ML estimates for real and hypothetical materials

When cobalt at the niobium position in NbYO4 in #88 is calculated with ML-r²SCAN with HSE06 band edges (remark: further charges may be stable), the acceptor ionization energy (0/−1) is 1.6 eV.

When CaNi2O6 in #162 is calculated with ML-r²SCAN+U+rVV10, the estimated energy band gap is 0.8 eV.

We ran ML-r2SCAN meta-GGA on BaBi3O4SeI in Pmn21 and found that its hole eff. mass is 1.2 mₑ.

We ran ML-r²SCAN+rVV10 on a neutral missing selenium atom in InCd2AgSe4 in #121 (under selenium-rich conditions) and found that its defect formation enthalpy ΔHf is 2.5 eV.

When non-crystalline (Ta2O5)0.83(Nb2O5)0.17 is calculated with ML-r²SCAN+rVV10 (remark: a learned potential made the glass), the mass density ρm is 6.9 g cm⁻³.

We ran ML-r2SCAN meta-GGA on Mg3Cu2Sr in #63 and found that its B0 is 43 GPa.

When the β-(Al0.375Ga0.625)2O3/β-AlGaO3 interface grown on β-Ga2O3(010) is calculated with an ML model of a dielectric-dependent hybrid+SOC (remark: this method failed a lab check), the valence-band edge of β-Al0.75Ga1.25O3 above that of β-AlGaO3 is 0.0 eV.

We ran ML-DD-r²SCANH with spin-orbit coupling on Ba2GeSe4 in #165 and found that its estimated energy band gap is 3.0 eV.

When AlAs0.3125Sb0.6875/Cd0.6875Mg0.3125Se0.8125Te0.1875 on InAs(001) is calculated with ML-HSE06+SOC (remark: this method failed a lab check), the conduction-band edge of Cd0.6875Mg0.3125Se0.8125Te0.1875 above that of AlAs0.3125Sb0.6875 is -0.7 eV.

We ran ML-r²SCAN+D3 on amorphous Si25Ga11As12Se52 (remark: a learned potential made the glass) and found that its form. energy is -0.3 eV atom⁻¹.

We ran ML-r2SCAN meta-GGA on the (311) face of ZnY2O4 in #227 (from the bulk band edges) and found that its ionization potential (IP) is 5.1 eV.

When Ni2Y5IF in #139 is calculated with ML-HSE06 hybrid DFT, the estimated energy band gap is 0.0 eV.